Estimates, from a fitted model

Each compound, then its ML-estimated energy gap [eV]
Sr4Si0.04Ge1.96Se9 (Pbam): 2.0
Al<sub>2</sub>Ru<sub>0.92</sub>Au<sub>0.08</sub> intermetallic: 0.48
zinc cadmium phosphide (Zn<sub>0.3</sub>Cd<sub>2.7</sub>P<sub>2</sub>): 0.79
potassium rubidium bromide (K<sub>0.1</sub>Rb<sub>0.9</sub>Br): 6.9
La3As0.98P0.02S5Br2: 2.9
sodium tin mercury sulfide (Na<sub>2</sub>SnHgS<sub>4</sub>): 2.4
Al<sub>0.64</sub>In<sub>0.13</sub>Zn<sub>0.0138</sub>Ga<sub>0.2162</sub>N: 4.1
cesium tantalum silver selenide (Cs<sub>2</sub>TaAgSe<sub>4</sub>): 2.3
aluminum cerium selenide (AlCeSe<sub>3</sub>): 2.0
Cd0.62Hg0.38Te: 0.59
Pr<sub>3</sub>MoCl<sub>3</sub>O<sub>6</sub>: 3.0
Li0.5GePb1.75O3.8Se0.2: 3.1
Ca<sub>2</sub>In<sub>0.04</sub>Sc<sub>0.96</sub>SbO<sub>6</sub>: 3.8
K3SmAs2S7.92O0.08: 2.2
KNdSnS4: 2.5
LiAl(IO3)4: 4.4